Surrogate-model predictions

Crystal & Space group & Case & Functional & Remark & Double donor level (+2/+1) above E$_{v}$ [eV] \\
\hline
monoclinic HfO2 & P21/c & Al on Hf's site next to interstitial Cu & ML-estimated HSE & shallow levels aren't counted & 0.81 \\